Output of a DFT surrogate for known or invented materials (not calculations)

According to ML-r2SCAN, HfNbC2 (space group Fd-3m, #227) has a plasma frequency of 5.63 eV.
According to ML-r2SCAN, TiMoC (space group P4/nmm, #129) has a plasma frequency of 4.24 eV.
According to ML-r²SCAN+rVV10, IrIn6Bi2 (space group Amm2, #38) has a plasma frequency of 4.04 eV.
At the ML-r2SCAN level, Ba9SrCuSnIr2 (space group Pnma, #62) shows a plasma frequency of 1.31 eV.
According to ML-r2SCAN, LaRu2Zn3 (space group C2/c, #15) has a plasma frequency of 2.86 eV.
According to ML-r2SCAN, Sr6Sn9Pd24Pt2Au18 (space group R-3m) has a plasma frequency of 3.33 eV.
At the ML-r2SCAN level, CaMg4Zn2 (space group R-3m, #166) shows a plasma frequency of 5.34 eV.
At the ML-r2SCAN level, SrCa2MgZn3 (space group P-1, #2) shows a plasma frequency of 3.30 eV.
At the ML-r2SCAN level, Nb5In13 (space group Cmmm, #65) shows a plasma frequency of 2.29 eV.
According to ML-r2SCAN, Ti12InSnN2 (space group Ia-3, #206) has a plasma frequency of 1.89 eV.
At the ML-r2SCAN level, Ta3Ir3Bi2 (space group P2_1/c, #14) shows a Drude plasma frequency calculated with r2SCAN of 2.59 eV.
At the ML-r2SCAN level, Y2Cu3Zn4Ga (space group P-4m2, #115) shows a plasma frequency of 5.71 eV.